1. amorphous Ga–Si–Te (66 at.% Ga, 23 at.% Si and 11 at.% Te): an ML model of a learned potential dens. 4.62 g/cm3
2. PbPt7(O2)8 in R-3: ML-r²SCANh predicted energy band gap 2.07 eV
3. trigonal CaI2(0001)/cubic TaN(100): ML-r²SCAN+rVV10 (remark: this method failed a lab check) ideal work of separation (W_sep) 0.39 J m⁻²
4. ScTiAu4 in P4/mmm: ML-DFT (r2SCAN) B_0 148 GPa